Task: estimate the ML-r2SCAN+rVV10 result for amorphous Mn36Ta34La21Si9 oxynitride with 66% N (remark: a learned potential made the glass).
Answer: Young's modulus of elasticity 116 GPa

Q: What does ML-r2SCAN+rVV10 give for amorphous (ZnO)0.824(In2O3)0.07(SnO2)0.107 (remark: a learned potential made the glass)?
A: The Young's modulus of elasticity is 100 GPa.

Q: What does ML-r2SCAN+rVV10 give for amorphous Hf68Y19Si7Sr6 oxide (remark: a learned potential made the glass)?
A: The Young's modulus of elasticity is 128 GPa.

Q: What does ML-r2SCAN+rVV10 give for amorphous (ZrO2)0.79(TiO2)0.12(HfO2)0.09 (remark: a learned potential made the glass)?
A: The Young's modulus of elasticity is 140 GPa.

Task: estimate the ML-r2SCAN+rVV10 result for amorphous As12Sb58Se30 (remark: a learned potential made the glass).
Answer: Young's modulus of elasticity 27 GPa

Q: What does ML-r2SCAN+rVV10 give for amorphous Sr65Hf19Si16 oxide (remark: a learned potential made the glass)?
A: The Young's modulus of elasticity is 67 GPa.

Task: estimate the ML-r2SCAN+rVV10 result for amorphous (Al2O3)0.512(HfO2)0.45(Nb2O5)0.039 (remark: a learned potential made the glass).
Answer: Young's modulus of elasticity 153 GPa

Task: estimate the ML-r2SCAN+rVV10 result for amorphous In7Ge5Te88 (remark: a learned potential made the glass).
Answer: Young's modulus of elasticity 20 GPa

Q: What does ML-r2SCAN+rVV10 give for amorphous (SnO2)0.747(SiO2)0.2(In2O3)0.053 (remark: a learned potential made the glass)?
A: The Young's modulus of elasticity is 109 GPa.

Task: estimate the ML-r2SCAN+rVV10 result for amorphous La71Nb23Ti6 oxide (remark: a learned potential made the glass).
Answer: Young's modulus of elasticity 81 GPa

Q: What does ML-r2SCAN+rVV10 give for amorphous (HfO2)0.663(Al2O3)0.205(SiO2)0.133 (remark: a learned potential made the glass)?
A: The Young's modulus of elasticity is 143 GPa.

Q: What does ML-r2SCAN+rVV10 give for amorphous Ge21As19Sb35Se25 (remark: a learned potential made the glass)?
A: The Young's modulus of elasticity is 31 GPa.

Task: estimate the ML-DFT (r2SCAN) result for amorphous Co58B33P9 (remark: a learned potential made the glass; the modulus is about 15% above a fully relaxed glass's).
Answer: Young's modulus of elasticity 208 GPa

Task: estimate the ML-r2SCAN+rVV10 result for amorphous Si66C9N9H16 (at.%, density 2.339 g/cm³) (remark: a learned potential made the glass).
Answer: Young's modulus of elasticity 119 GPa

Q: What does ML-r2SCAN+rVV10 give for amorphous Ti57Nb25Sc11Zr7 oxide (remark: a learned potential made the glass)?
A: The Young's modulus of elasticity is 113 GPa.

Q: What does ML-r2SCAN+rVV10 give for amorphous (SiO2)0.497(Ta2O5)0.183(SnO2)0.32 (remark: a learned potential made the glass)?
A: The Young's modulus of elasticity is 78 GPa.